Estimates, from a fitted model

# ML-estimated formation enthalpy [eV per atom]; ML-estimated melting point T_m [K]; ML-estimated volume per atom [Å³/atom]
C$_6$N is 0.15 1500 9.15
BBa is -0.17 1300 30.0
La$_4$Ta$_9$Pt$_{12}$Ir$_3$ is -0.76 2100 18.11
SbSe2 is -0.21 830 26.8
HgAg$_4$F$_6$ is -1.21 710 15.18
P$_5$Pd$_8$ is -0.54 1300 14.50
Cs$_2$Ga$_3$ is -0.25 810 32.8
SbW$_2$ is 0.14 2000 17.91
Si26H16 is 0.03 690 17.12
Rh$_2$O$_2$(RuO$_3$) is -0.99 1700 10.52
Ni0.04Mg0.96O is -3.03 2800 9.27
CaCeN$_2$ is -1.56 2100 15.69
TmNbO4 is -3.46 2100 12.03
CePF is -2.83 1800 18.84
LiRu is 0.04 1300 13.45
CsInCl$_4$ is -1.73 700 32.8
Ba0.8Zn0.2O is -2.66 1700 18.64
EuI$_3$ is -1.50 840 39.8
K₃NdC₂I₈ is -0.94 690 38.8
HfCl$_2$ is -1.79 1200 21.2
ReH$_4$BO$_4$ is -1.29 690 9.62
AuGe2 is 0.01 760 19.24
orthorhombic RbZnBr$_3$ (Pnma) is -1.55 630 32.7
Cs2Ge2Se5 (C2/c) is -0.83 830 34.1
Cs$_2$HoAgF$_6$ is -3.18 1100 19.07
PrB is -0.41 1700 19.41
manganese hydride MnH₂ is -0.12 1000 7.64
I$_2$Pt$_3$ is -0.08 1000 24.3
Mg33S64Sn16 is -1.18 1400 21.6
Pd$_{13}$Rh is 0.02 1700 14.74
S$_3$Tl$_2$ is -0.24 660 25.8
CsLiCa$_2$Br$_6$ is -2.24 890 32.3